Values estimated by a neural network (not simulated directly).

When Mg2La on ZnO(0001) is calculated with ML-r²SCAN, the specific interfacial energy is -6.99 J m⁻².